Learned estimates of DFT results for possibly hypothetical materials (not calculations)

According to ML-DFT-r2SCAN, LiTm(SO4)2 in P21/m (evaluated at temperature T = 300 K) has a frequency below which heat is carried (50%) of 49.9 cm-1. At the ML-DFT-r2SCAN level, La5Sm2As3O18 in Amm2 (at 300 K) shows a frequency below which heat is carried (50%) of 51.0 cm-1. At the ML-r2SCAN+rVV10 level, Mg2CaTe3 in I4/mmm (evaluated at temperature T = 300 K) shows a frequency below which heat is carried (50%) of 38.8 cm-1. According to ML-r2SCAN+rVV10, PbSc2S4 in C2/m (at 300 K) has a frequency below which heat is carried (50%) of 76.2 cm-1. According to ML-DFT-r2SCAN, Li4Ba3Ge2N6 in C2/m (at 300 K) has a frequency below which heat is carried (50%) of 56.2 cm-1. At the ML-r2SCAN+U level, CaMnP2PdO9 in P1 (evaluated at temperature T = 300 K) shows a frequency below which heat is carried (50%) of 64.8 cm-1. At the ML-r2SCAN+rVV10 level, CaCd2O3 in Pnma (evaluated at temperature T = 300 K) shows a frequency below which heat is carried (50%) of 50.4 cm-1. At the ML-DFT-r2SCAN level, MgRh2SnO6 in R3 (evaluated at temperature T = 300 K) shows a frequency below which heat is carried (50%) of 77.1 cm-1. According to ML-DFT-r2SCAN, CaPtO3 in R3c (evaluated at temperature T = 300 K) has a frequency below which heat is carried (50%) of 70.2 cm-1. According to ML-DFT-r2SCAN, Ca2(S2O5)(SO3) in I-42m (at 300 K) has a frequency below which heat is carried (50%) of 45.7 cm-1. According to ML-DFT-r2SCAN, AgZn2AlO4 in I-42m (evaluated at temperature T = 300 K) has a frequency below which heat is carried (50%) of 59.1 cm-1. At the ML-r2SCAN+U level, Cr3As2PS4O8 in Cc (evaluated at temperature T = 300 K) shows a frequency below which heat is carried (50%) of 41.7 cm-1. According to ML-DFT-r2SCAN, BaIn4O7 in C2/c (evaluated at temperature T = 300 K) has a frequency below which heat is carried (50%) of 41.2 cm-1. According to ML-r2SCAN+U, FeAu2O4 in P21/c (at 300 K) has a frequency below which heat is carried (50%) of 51.6 cm-1. At the ML-DFT-r2SCAN level, calcium gallium sulfide in Cccm (evaluated at temperature T = 300 K) shows a frequency below which heat is carried (50%) of 56.5 cm-1. At the ML-DFT-r2SCAN level, Be2GeO4 in R-3 (at 300 K) shows a frequency below which heat is carried (50%) of 84.6 cm-1. According to ML-r2SCAN+U, magnesium wolframate in C2/m (evaluated at temperature T = 300 K) has a frequency below which heat is carried (50%) of 47.6 cm-1. At the ML-DFT-r2SCAN level, LaBi3O6 in C2 (evaluated at temperature T = 300 K) shows a frequency below which heat is carried (50%) of 35.3 cm-1. At the ML-DFT-r2SCAN level, C3H9N3O2 in P42/mnm (evaluated at temperature T = 300 K) shows a frequency below which heat is carried (50%) of 53.8 cm-1. According to ML-DFT-r2SCAN, BaYCuSe3 in Pnma (evaluated at temperature T = 300 K) has a frequency below which heat is carried (50%) of 40.2 cm-1. According to ML-DFT-r2SCAN, TlPt2S3 in R-3m (evaluated at temperature T = 300 K) has a frequency below which heat is carried (50%) of 51.0 cm-1. At the ML-r2SCAN+rVV10 level, Tl2TiCl6 in Fm-3m (evaluated at temperature T = 300 K) shows a frequency below which heat is carried (50%) of 44.4 cm-1. According to ML-DFT-r2SCAN, LiTiS(PS4) in Pnma (evaluated at temperature T = 300 K) has a frequency below which heat is carried (50%) of 44.1 cm-1. At the ML-DFT-r2SCAN level, Zr2O(AsO4)2 in C2/m (evaluated at temperature T = 300 K) shows a frequency below which heat is carried (50%) of 62.8 cm-1.